Machine-learning estimates, not calculations

When Mn on the Ga site paired with Zr replacing a Ga atom in wurtzite GaN [P63mc] is calculated with ML-HSE06, the binding energy when E_F lies at mid-gap is 0.61 eV.
We ran ML-predicted HSE06 on Sr on Y's site next to a vacancy of O in bixbyite Y2O3 and found that its pair binding energy (Sr_Y(-1) + v_O(+1) → Sr_Y–v_O(0)) is 0.51 eV.
When the 1NN complex of substitutional I on the O site with the Si_La substitutional defect in hexagonal La2O3 is calculated with surrogate HSE06 (remark: shallow levels aren't counted), the 0/-2 level relative to the VBM is 4.8 eV.
We ran ML-r2SCAN on copper hopping via vacancies in CaF2 [Fm-3m] (fluorite-type, on Ca's site, paired with a vacancy of Ca, charge -2) and found that its migration energy is 1.87 eV.
When Al on C's site next to H on Si's site in 4H-SiC is calculated with estimated HSE06 (remark: shallow levels aren't counted), the -2/-3 level, VBM-referenced is 2.91 eV.
We ran surrogate HSE06 on a single Ni interstitial in the first coordination shell of the Te_O substitutional defect in m-HfO2 and found that its fixed-charge binding energy for Te_O(+4) + Ni_i(+2) → Te_O–Ni_i(+6) is -1.06 eV.
We ran ML-predicted HSE06 on one Cr atom in an interstitial position paired with an extra Fe atom between lattice sites at nearest-neighbour distance in α-Al2O3 (remark: shallow levels aren't counted) and found that its ε(+3/+2) referenced to the valence band edge is 2.87 eV.
We ran estimated HSE06 on Ga atom at an interstitial site [+3] in YF3 (orthorhombic) and found that its migration barrier is 1.66 eV.